Values estimated by a neural network for possibly hypothetical materials (not first-principles results):

According to ML-HSE06 + SOC, the In$_{x}$Ga$_{1-x}$As (x = 0.3125)/Hg$_{0.375}$Zn$_{0.625}$S$_{0.0625}$Se$_{0.9375}$ heterojunction grown on InP(001) (remark: this method failed a lab check) has a conduction band lineup (second layer measured from the first layer) of -0.10 eV. At the ML-r²SCAN+U level, orthorhombic Al$_{3}$CrRe$_{4}$F$_{28}$ (space group No. 63) shows a hole mass of 22.6 m0. According to ML-r²SCAN, the (011) orthorhombic Hf$_{3}$Al$_{4}$Si$_{4}$ surface (space group No. 71) has a surface formation energy of 1.17 J/m2. At the ML-r²SCAN level, the (100) surface of GdB3O6 (space group P-1) shows a surface formation energy of 0.48 J/m2. At the ML-r²SCAN+U level, monoclinic Ba$_{2}$Co(CO$_{3}$)F$_{5}$ (space group No. 14) shows a hole mass of 17.3 m0. At the ML-r²SCAN+rVV10 level, CaLaBiSe (space group Cm) shows a predicted bandgap of 0.34 eV. According to ML-HSE06 + SOC, the AlAs$_{1-x}$Sb$_{x}$ (x = 0.3125)/In$_{0.5}$Ga$_{0.5}$As$_{0.5}$P$_{0.5}$ heterojunction grown on In$_{0.28}$Ga$_{0.72}$As(001) (remark: this method failed a lab check) has a valence band lineup (first layer measured from the second layer) of 0.13 eV. According to ML-r²SCAN, Ti4InNi2IrRh2 (space group P4/mbm) has a formation enthalpy of -0.65 eV atom⁻¹. According to ML-r²SCAN+rVV10 with HSE06 band edges, trigonal PtS$_{2}$(0001) grown on rhombohedral Al$_{2}$O$_{3}$(01$\bar{1}$2) has a valence band lineup (film measured from the substrate) of 2.16 eV. At the ML-r²SCAN level, monoclinic Na$_{2}$CdGeSe$_{4}$ (space group No. 7) shows a hole mass of 1.43 m0. At the ML-r²SCAN+rVV10 with HSE06 band edges level, tetragonal InGaP$_{2}$(001) [zincblende (100)] contacted by fcc Ni(100) (remark: this method failed a lab check) shows a Schottky barrier to the conduction band of 1.01 eV. According to ML-r²SCANh, monoclinic YTa$_{2}$O$_{5}$N (space group No. 4) has an ε$_{inf}$ of 5.14. According to ML-HSE06, an antimony atom occupying a tin lattice site in tetragonal Ba$_{3}$Sn$_{2}$ (space group No. 96) (remark: further charges may be stable) has a (+1/0) level relative to the valence band maximum of 0.66 eV. According to an ML model of the study of a defect (r²SCAN, against HSE06's band edges, with one trapped carrier's self-interaction removed), a phosphorus atom occupying a sulfur lattice site in orthorhombic ordered Zn$_{0.25}$Hg$_{0.75}$S (space group No. 26) (remark: further charges may be stable) has a defect formation enthalpy at mid-gap E$_{F}$ under the growth conditions most favourable to the defect of 1.24 eV. According to ML-r²SCAN+rVV10, hexagonal VMo$_{3}$Se$_{8}$ (space group No. 187) has a formation enthalpy of -0.76 eV atom⁻¹. At the ML-r²SCAN level, a dilute Ca solute in Sr (space group Fm-3m) shows a heat of solution with respect to the pure elemental solute of 0.38 eV.